# Properties predicted by machine learning for possibly hypothetical materials

Q: What does ML-r2SCAN with HSE06 band edges give for Zr6FeAl2 on GaSb(001) (remark: this method failed a lab check)?
A: The electron Schottky barrier is 0.33 eV.

Task: estimate the ML-r2SCAN+rVV10 result for amorphous SiO₂–B₂O₃–K₂O (71.8 mol% SiO₂, 16.7 mol% B₂O₃, 11.5 mol% K₂O) (remark: a learned potential made the glass).
Answer: density 2.14 g/cm³